Estimates for ideal, clean interfaces

Calculations on the tin(100)–thorium dioxide (110) interface with surrogate r²SCAN+rVV10 (remark: this method failed a lab check: a work of adhesion's change between two substrates) yield a W_sep of 0.62 J m⁻².
With surrogate r²SCAN+rVV10, we obtain for Pnma TiSi(210) on Pnma SrCO3(101) (remark: this method failed a lab check: work of separation) a W_sep of 0.72 J m⁻².
With surrogate r²SCAN+rVV10, we obtain for beryllium(0001) deposited on trigonal lanthanum oxide (01-11) (remark: this method failed a lab check: work of separation) a W_sep of 1.39 J m⁻².
Calculations on LuPd(111) deposited on platinum manganese (110) with surrogate r²SCAN+rVV10 yield a W_sep of 3.25 J m⁻².
Calculations on P42/mnm ZnF2(101) on R-3 ScCl3(0001) with surrogate r²SCAN+rVV10 yield a W_sep of 0.21 J m⁻².
With surrogate r²SCAN+rVV10, we obtain for hafnium digermanide (010) deposited on TaNi2(110) a W_sep of 3.86 J m⁻².
Calculations on Zr5Al3C(10-10) deposited on AuSn(10-10) with surrogate r²SCAN+rVV10 yield a W_sep of 2.85 J m⁻².
Calculations on Zn(0001) on NbSi2(11−21) (C40 structure) with surrogate r²SCAN+rVV10 (remark: this method has passed no lab check, and failed one on pairs that react) yield a W_sep of 2.24 J m⁻².
With surrogate r²SCAN+rVV10, we obtain for strontium fluoride (110) deposited on LiC(101) a W_sep of 0.62 J m⁻².
Calculations on F-43m AlP(111)A on R-3m GaGeTe(0001) with surrogate r²SCAN+rVV10 yield a W_sep of 0.43 J m⁻².
With surrogate r²SCAN+rVV10, we obtain for Ti2GaN(0001) deposited on aluminum nitride (10-10) (remark: this method failed a lab check: work of separation) a W_sep of 3.69 J m⁻².
Calculations on gold(100) deposited on copper indium diselenide (103) with surrogate r²SCAN+rVV10 (remark: this method failed a lab check: work of separation) yield a W_sep of 1.35 J m⁻².
With surrogate r²SCAN+rVV10, we obtain for I4/mmm Ca4P2O(001) on P42/mnm ZnF2(110) a W_sep of 1.1 J m⁻².
Calculations on Pnnm FeAs2(010) on P42/nmc ZrO2(001) with surrogate r²SCAN+rVV10 yield a W_sep of 0.77 J m⁻².
With surrogate r²SCAN+rVV10, we obtain for NbAu2(10-10) deposited on MnIr(110) a W_sep of 4.55 J m⁻².
With surrogate r²SCAN+rVV10, we obtain for Immm V3B4(110) on F-43m InSb(100) (remark: this method failed a lab check: work of separation) a W_sep of 1.83 J m⁻².
With surrogate r²SCAN+rVV10, we obtain for the calcium(001)–dimolybdenum nitride (001) interface (remark: this method has passed no lab check, and failed one on pairs that react) a W_sep of 1.76 J m⁻².
With surrogate r²SCAN+rVV10, we obtain for titanium aluminide (101) deposited on lanthanum borate (100) (remark: this method failed a lab check: work of separation) a W_sep of 1.52 J m⁻².
With surrogate r²SCAN+rVV10, we obtain for hexagonal cobalt(0001) deposited on nickel monoboride (010) a W_sep of 3.7 J m⁻².
Calculations on platinum manganese (101) deposited on tetragonal molybdenum dioxide (100) with surrogate r²SCAN+rVV10 yield a W_sep of 1.62 J m⁻².
With surrogate r²SCAN+rVV10, we obtain for Fm-3m Rb2Te(110) on R-3m LiRhO2(10-14) a W_sep of 0.71 J m⁻².
Calculations on iridium(110) deposited on zirconium ditelluride (0001) with surrogate r²SCAN+rVV10 yield a W_sep of 1.86 J m⁻².
Calculations on FeAl6(001) deposited on ceria(111) with surrogate r²SCAN+rVV10 (remark: this method failed a lab check: work of separation) yield a W_sep of 2.3 J m⁻².
With surrogate r²SCAN+rVV10, we obtain for P63/mmc RhTe(10-10) on R-3c LaCuO3(10-14) a W_sep of 0.93 J m⁻².